Machine-learning estimates, not calculations

[ML-estimated HSE06] IGZO (InGaZnO₄) (space group P2/m), Sc_{In}–Al_{In} pair, atomically ordered alloy: binding energy Eb (positive means attraction) for Fermi energy at the valence band edge = 0.09 eV
[ML-predicted r2SCAN] zinc-blende boron arsenide, Geᵢ migration, net charge 0: migration barrier = 1.28 eV
[estimated r2SCAN] bixbyite indium sesquioxide, Agᵢ migration, doubly positive: migration barrier = 0.86 eV
[estimated HSE06] corundum (aluminium oxide), interstitial vanadium atom adjacent to an iron substitutional on aluminum: binding energy Eb (positive means attraction) for (Fe_{Al}-vanadiumᵢ) (q = +3) formed from Fe_{Al} (q = 0) + vanadiumᵢ (q = +3) = 0.17 eV
[ML-predicted r2SCAN] NiSi2 (space group Fm-3m), Bi migration by the vacancy mechanism, fluorite-type, on Ni's site, paired with a vacancy of Ni: migration barrier = 3.56 eV
[ML-estimated HSE06] wurtzite beryllia, Y_{Be}–C_{Be} pair: binding energy Eb (positive means attraction) for (C_{Be}-Y_{Be}) (q = -5) formed from C_{Be} (q = -4) + Y_{Be} (q = -1) = 2.98 eV
[surrogate HSE06] diamond cubic silicon (space group Fd-3m), Feᵢ–Coᵢ pair: binding energy Eb (positive means attraction) for (Coᵢ-Feᵢ) (q = 0) formed from Coᵢ (q = 0) + Feᵢ (q = 0) = 0.34 eV
[ML-estimated HSE06] β-Ga2O3 (space group C2/m), Ga on O's site next to interstitial F (remark: shallow levels aren't counted): transition level (+4/+2) above Ev = 1.74 eV
[estimated r2SCAN] ZnSe (space group F-43m), S migration by the interstitial mechanism, zinc-blende, charge -2: migration barrier = 1.28 eV
[ML-HSE06] HZO (HfZrO₄) (space group Pc), Be_{Hf}–B_{Zr} pair, atomically ordered alloy (remark: shallow levels aren't counted): transition level (-1/-3) above Ev = 1.74 eV
[estimated HSE06] wurtzite AlN (space group P63mc), C on N's site next to Mn on Al's site: binding energy Eb (positive means attraction) for (C_{N}-Mn_{Al}) (q = +1) formed from C_{N} (q = 0) + Mn_{Al} (q = +1) = 1.68 eV
[ML-r2SCAN] SiC (space group P63mc), Bi migration by the vacancy mechanism, 4H, on C's site, paired with a vacancy of C, charge +1: migration barrier = 5.79 eV
[surrogate HSE06] baddeleyite-type hafnium dioxide, Cuᵢ–Crᵢ pair (remark: shallow levels aren't counted): donor level (+1/0) above Ev = 4.53 eV
[estimated HSE06] molybdenite (molybdenum(IV) sulfide) (space group P6₃/mmc), Hf_{Mo}–Cu_{Mo} pair: binding energy Eb (positive means attraction) for (Cu_{Mo}-Hf_{Mo}) (q = -2) formed from Cu_{Mo} (q = -1) + Hf_{Mo} (q = -1) = 0.39 eV
[surrogate HSE06] monoclinic zirconium oxide (space group P2₁/c), Zn_{Zr}–Na_{Zr} pair: binding energy Eb (positive means attraction) for (Na_{Zr}-Zn_{Zr}) (q = -5) formed from Na_{Zr} (q = -3) + Zn_{Zr} (q = -2) = -0.83 eV
[ML-r2SCAN] TiO2 (space group P42/mnm), Sn migration by the interstitial mechanism, rutile, charge +2: migration barrier = 1.21 eV
[ML-predicted HSE06] rhombohedral LaAlO3 (space group R-3c), Sc on Al's site next to Sn on Al's site (remark: shallow levels aren't counted): double donor level (+2/+1) below Ec = 5.27 eV
[ML-estimated HSE06] wurtzite gallium(III) nitride, C_{Ga}–Ag_{Ga} pair: binding energy Eb (positive means attraction) for (Ag_{Ga}-C_{Ga}) (q = +1) formed from Ag_{Ga} (q = 0) + C_{Ga} (q = +1) = 1.27 eV
[ML-estimated r2SCAN] fluorite-type cobalt disilicide, diffusion of silicon-site manganese via silicon vacancies: migration barrier = 1.88 eV
[estimated HSE06] diamond-cubic germanium (space group Fd-3m), interstitial vanadium atom adjacent to tellurium at a substitutional site: binding energy Eb (positive means attraction) for Fermi energy at the conduction band edge = 0.64 eV
[ML-estimated r2SCAN] rock-salt zirconium mononitride, diffusion of nitrogen-site niobium via nitrogen vacancies: migration barrier = 3.98 eV
[estimated r2SCAN] zinc-blende ZnTe, Coᵢ migration, net charge 0: migration barrier = 0.33 eV
[surrogate HSE06] zinc-blende GaAs (space group F-43m), O on As's site next to interstitial Li: binding energy Eb (positive means attraction) for (O_{As}-Liᵢ) (q = +2) formed from O_{As} (q = +1) + Liᵢ (q = +1) = -0.14 eV
[ML-HSE06] cubic yttrium(III) oxide (space group Ia-3), Ti_{Y}–C_{O} pair (remark: shallow levels aren't counted): double donor level (+2/+1) above Ev = 3 eV
[ML-predicted HSE06] hexagonal La2O3 (space group P-3m1), Nb on La's site next to interstitial Cl: binding energy Eb (positive means attraction) for (Nb_{La}-Clᵢ) (q = 0) formed from Nb_{La} (q = +1) + Clᵢ (q = -1) = 0.9 eV
[surrogate r2SCAN] TiC (space group Fm-3m), Pd migration by the vacancy mechanism, rock-salt, on C's site, paired with a vacancy of C: migration barrier = 4.82 eV
[ML-estimated HSE06] B1 magnesia, Zn_{Mg}–Cd_{Mg} pair: binding energy Eb (positive means attraction) for Fermi energy at the valence band edge = -0.54 eV
[ML-estimated HSE06] α-quartz silicon dioxide, interstitial vanadium atom adjacent to a carbon substitutional on oxygen: binding energy Eb (positive means attraction) for (C_{O}-vanadiumᵢ) (q = +3) formed from C_{O} (q = +1) + vanadiumᵢ (q = +2) = 0.3 eV
[ML-estimated HSE06] CuAu-type InGaAs₂, V_{As}–Mn_{Ga} pair, atomically ordered alloy: binding energy Eb (positive means attraction) for (Mn_{Ga}-V_{As}) (q = 0) formed from Mn_{Ga} (q = -1) + V_{As} (q = +1) = 0.72 eV
[estimated HSE06] cuprite dicopper oxide, V_{O}–Al_{Cu} pair: binding energy Eb (positive means attraction) for (Al_{Cu}-V_{O}) (q = +2) formed from Al_{Cu} (q = +2) + V_{O} (q = 0) = -0.35 eV
[surrogate HSE06] 2H-tungsten diselenide, Mnᵢ–Nb_{W} pair: binding energy Eb (positive means attraction) for Fermi energy at the conduction band edge = 0.39 eV
[ML-estimated HSE06] sphalerite (zinc(II) sulfide), Sc_{Zn}–C_{S} pair (remark: shallow levels aren't counted): donor level (+1/0) above Ev = 0.51 eV